README: all listed values are machine-learned estimates of what the stated method would give and should not be cited as calculations or measurements. Some random noise has been added.

The ML-estimated r2SCAN functional places the bulk-to-interface transfer energy (dopant energy at the best interface site minus that in the semiconductor) for one oxygen atom in an interstitial position at the junction of AuSn and Si(110) (remark: an idealized interface) at -0.9 eV.
For tellurium on the Si sublattice at the interface between Ca₅Ge₃ and Si(110) (remark: an idealized interface), ML-estimated r2SCAN gives the interfacial segregation energy as about -2.3 eV.
For the La/Ge(001) interface with an extra aluminum atom between lattice sites (remark: an idealized interface), the ML-estimated r2SCAN bulk-to-interface segregation energy is -3.4 eV.
The table lists the ML-estimated r2SCAN energy of segregation (dopant at the optimal interface site minus dopant in the semiconductor) for the a-La₂O₃/Ge(001) heterointerface hosting magnesium on a host lattice site (remark: an idealized interface; a learned potential made the glass) as -2.8 eV.
Using ML-estimated r2SCAN, we find that the interface segregation energy for one zirconium atom in an interstitial position where IrSi meets SiGe(110) (remark: an idealized interface) is -2.9 eV.
At the ML-estimated r2SCAN level, the interfacial segregation energy for an extra scandium atom between lattice sites at the interface that SiGe(110) forms with Ir₂Si (remark: an idealized interface) is about -2.32 eV.
What does ML-estimated r2SCAN give for the interfacial dopant segregation energy of a single scandium interstitial at the interface between a-Sc₀.₈Y₀.₂O₁.₅ and Si(001) (remark: an idealized interface; a learned potential made the glass)? -3.15 eV.
For a system consisting of an extra oxygen atom between lattice sites at the interface that Si(111) forms with Mo₃Ge (remark: an idealized interface), the ML-estimated r2SCAN dopant segregation energy (best interface site relative to the semiconductor interior, negative if the interface is preferred) is 0.0 eV.
